The point defect H_i in orthorhombic Ga5P3Se3 in Pmm2 (in the growth limit that most favours this defect) was studied in ML-r2SCAN with HSE06 band edges (remark: further charges may be stable), where its defect formation energy at mid-gap equals 1.19 eV.
Within ML-r2SCAN meta-GGA, Mg16Ti3In12PdAu in P3m1 is found to have a modulus of elasticity in shear of 27.1 GPa.
monoclinic Na2Mn2USe6 in C2/m was studied in ML-r2SCAN+rVV10, where its bulk modulus K equals 36.2 GPa.
ZnLuLaOx glass (Zn:Lu:La = 56:31:13) was studied in ML-r2SCAN+rVV10 (remark: a learned potential made the glass), where its E-modulus equals 91 GPa.